Output of a DFT surrogate for possibly hypothetical materials (not calculations)

Calculations on NdRhO₃(001) deposited on LaVO₄(001) with ML-r2SCAN+rVV10 (remark: this method failed a lab check) yield a work of separation W_sep of 1.62 J/m². Calculations on Fm-3m Rh(100) on Fm-3m Cu(100), fit 4 with ML-r2SCAN+rVV10 (remark: this method failed a lab check) yield a work of separation W_sep of 4.16 J/m². With ML-r2SCAN+rVV10, we obtain for Fm-3m Au(100) on I-42m Cu2HgSiTe4(001) (remark: this method failed a lab check) a work of separation W_sep of 1.13 J/m². Calculations on BAs(110) deposited on TiNiSn(110) with ML-r2SCAN+rVV10 (remark: this method failed a lab check) yield a work of separation W_sep of 2.47 J/m². With ML-r2SCAN+rVV10, we obtain for GeSb₂Te₄(0001) deposited on GdAlO₃(110), lattice match 2 (remark: this method failed a lab check) a work of separation W_sep of 0.35 J/m². With ML-r2SCAN+rVV10, we obtain for Cr₃C₂(001) deposited on monoclinic HfO₂(111̄) (remark: this method failed a lab check) a work of separation W_sep of 2.10 J/m². Calculations on Pt(111) deposited on FeSe₂(001) with ML-r2SCAN+rVV10 (remark: this method failed a lab check) yield a work of separation W_sep of 2.30 J/m². Calculations on SrTiO₃(100) deposited on BaCu₂Se₂(100) with ML-r2SCAN+rVV10 (remark: this method failed a lab check) yield a work of separation W_sep of 1.21 J/m². Calculations on P-3m1 MgI2(0001) on Pmc21 AlInN2(010) [wurtzite (10-10)] with ML-r2SCAN+rVV10 (remark: this method failed a lab check) yield a work of separation W_sep of 0.35 J/m². Calculations on F-43m YPtSb(110) on Fm-3m MgSe(100) with ML-r2SCAN+rVV10 (remark: this method failed a lab check) yield a work of separation W_sep of 0.78 J/m². With ML-r2SCAN+rVV10, we obtain for CdCl₂(0001) deposited on LaS(100) (remark: this method failed a lab check) a work of separation W_sep of 0.85 J/m². Calculations on P-3m1 ThCu2P2(0001) on R-3c Al2O3(01-12) with ML-r2SCAN+rVV10 (remark: this method failed a lab check) yield a work of separation W_sep of 0.82 J/m². With ML-r2SCAN+rVV10, we obtain for MgBe₂N₂(101̄1) deposited on YOF(0001) (remark: this method failed a lab check) a work of separation W_sep of 0.49 J/m². Calculations on Pm-3m HfIr3(111) on Pnma YF3(010) with ML-r2SCAN+rVV10 (remark: this method failed a lab check) yield a work of separation W_sep of 0.81 J/m². With ML-r2SCAN+rVV10, we obtain for P-31m Ta2N(10-10) on Fm-3m Pb(100) (remark: this method failed a lab check) a work of separation W_sep of 2.21 J/m². Calculations on ZnF₂(110) deposited on hexagonal CuAlO₂(101̄0) with ML-r2SCAN+rVV10 (remark: this method failed a lab check) yield a work of separation W_sep of 0.92 J/m². Calculations on LiZnN(110) deposited on MgF₂(100) with ML-r2SCAN+rVV10 (remark: this method failed a lab check) yield a work of separation W_sep of 0.83 J/m². Calculations on P63mc CdS(10-10) on P21/c Bi2O3(010) with ML-r2SCAN+rVV10 (remark: this method failed a lab check) yield a work of separation W_sep of 0.50 J/m². With ML-r2SCAN+rVV10, we obtain for Li(110) deposited on Li(100) (remark: this method failed a lab check) a work of separation W_sep of 0.91 J/m². With ML-r2SCAN+rVV10, we obtain for TaN(112̄0) [P6̄2m] deposited on hexagonal MoS₂(0001) (remark: this method failed a lab check) a work of separation W_sep of 0.38 J/m². With ML-r2SCAN+rVV10, we obtain for Co₂Al₉(101) deposited on LaRh₂(111) (remark: this method failed a lab check) a work of separation W_sep of 3.49 J/m². With ML-r2SCAN+rVV10, we obtain for MgCl₂(0001) deposited on SrCu₂O₂(100) (remark: this method failed a lab check) a work of separation W_sep of 0.27 J/m². With ML-r2SCAN+rVV10, we obtain for ZrSiS(001) deposited on Ge(110), lattice match 2 (remark: this method failed a lab check) a work of separation W_sep of 0.49 J/m². With ML-r2SCAN+rVV10, we obtain for P-3m1 Ba3MgNb2O9(01-11) on P4/nmm SrHCl(001) (remark: this method failed a lab check) a work of separation W_sep of 0.61 J/m². Calculations on NiAs(101̄1) deposited on hexagonal NbN(101̄0), lattice match 2 with ML-r2SCAN+rVV10 (remark: this method failed a lab check) yield a work of separation W_sep of 1.82 J/m². With ML-r2SCAN+rVV10, we obtain for RhSi(110) deposited on Ba₅Nb₄O₁₅(0001) (remark: this method failed a lab check) a work of separation W_sep of 0.78 J/m². Calculations on SrCaSi(101) deposited on CuGaS₂(110), lattice match 2 with ML-r2SCAN+rVV10 (remark: this method failed a lab check) yield a work of separation W_sep of 1.49 J/m². With ML-r2SCAN+rVV10, we obtain for WC(101̄0) deposited on CuInS₂(101) (remark: this method failed a lab check) a work of separation W_sep of 1.28 J/m². Calculations on NaF(100) deposited on ZnSe(100) with ML-r2SCAN+rVV10 (remark: this method failed a lab check) yield a work of separation W_sep of 0.43 J/m². Calculations on F-43m ZnTe(111)A on R-3 Zn2SiO4(21-31), fit 2 with ML-r2SCAN+rVV10 (remark: this method failed a lab check) yield a work of separation W_sep of 1.01 J/m². With ML-r2SCAN+rVV10, we obtain for Ir(111) deposited on Hf₂Te(001) (remark: this method failed a lab check) a work of separation W_sep of 2.96 J/m². With ML-r2SCAN+rVV10, we obtain for ZnF₂(110) deposited on InAs(110), lattice match 2 (remark: this method failed a lab check) a work of separation W_sep of 0.72 J/m².